Approximate values: calculated results with some random noise added.

Going by approximate r2SCAN+rVV10, the work per unit area to separate the interface into two free surfaces for trigonal CaZn2P2 (0001) with a TaN (10-10) [P-6m2] overlayer (remark: this method failed a lab check: work of separation) should be about 0.77 J/m².
At the approximate HSE level, the binding energy of the complex (neutral pair from neutral constituents, positive means attraction) for Sn on Ge's site next to Sn on Ge's site in diamond-cubic Ge (Fd-3m) is -0.3 eV.
We report the approximate r2SCAN+rVV10 with HSE06 band edges valence band lineup (ZnPS3 measured from GeBi2Te4) for GeBi2Te4 on ZnPS3 (remark: this method failed a lab check: barrier for holes) as about -1.45 eV.
Here the unrelaxed work of adhesion for a crystalline ZrC/amorphous Al2O3 stack, interfacial oxygen 7 nm⁻² (remark: a learned potential made the glass) is given by approximate r²SCAN as 2.1 J/m².
Based on approximate r2SCAN+rVV10 with HSE06 band edges, the valence band lineup (CaMg2Bi2 measured from MoS2) for trigonal CaMg2Bi2 (0001) grown on hexagonal MoS2 (0001) is estimated at 2.03 eV.
Next is interstitial H next to interstitial O in alpha-quartz SiO2 (P3221), where approximate PBE0 puts the (0/+) thermodynamic transition level above the valence band edge at 2.68 eV.
In this work, the (3-/0) thermodynamic transition level above the valence band edge for silicon on the hafnium site paired with a vacant hafnium site in monoclinic hafnium dioxide (#14) (remark: the host may rearrange around Si_Hf–v_Hf(0); Si_Hf–v_Hf can rearrange into a lower defect) at the approximate HSE level is 1.38 eV.
The approximate HSE number for the dopant energy in bulk In0.5Al0.5As relative to bulk In0.5Ga0.5As of O in place of As at the interface of In0.5Al0.5As on In0.5Ga0.5As(001) (1.44×10¹⁴ per cm²) is -0.95 eV.
With exchange and correlation described by approximate r²SCAN, the segregation energy normalised per defect for the Σ13(134) Mo grain boundary with a vacant tight Mo site, co-doped with O in interstitial position 3 and C on the open Mo site is about -1.03 eV.
As for As on Si's site next to Sn on Ge's site in zinc-blende SiGe (F-43m, an ordered alloy) (remark: As_Si–Sn_Ge(+1) can rearrange into a lower defect; Sn_Ge(0) can rearrange into a lower defect), the binding energy of the complex (neutral pair from neutral constituents, positive means attraction) with approximate HSE comes out at 0.44 eV.
Note that the approximate r²SCAN E_rel (lowest found at r = 3.75 Å, q = +1, zero at the nearest pair) for F on O's site next to Hf on Zr's site in monoclinic ZrO2 (P21/c) is about 0.06 eV.
For reference, the approximate r2SCAN+rVV10 with HSE06 band edges conduction band lineup (InS measured from CuPN2) for orthorhombic InS (010) grown on chalcopyrite-type CuPN2 (100) is about -0.9 eV.
Checked the approximate r2SCAN with HSE06 band edges barrier height ΦBn for Mo on top of ZnO (000-1) (remark: this method failed its lab check) and got 0.4 eV.
In approximate r²SCAN, the segregation energy from bulk Si0.5Ge0.5 associated with substitutional Bi on Ge or Si sites at the Si0.5Ge0.5/Ge(001) interface (areal density 1.55 × 10¹⁴ cm⁻²) (remark: the alloy is an ordered stand-in) is about 0.10 eV.
